The (11-24) surface of Hf4ZrTi8C13 (space group P-6m2) was studied in ML-r²SCAN, where its work function φ equals 3.92 eV.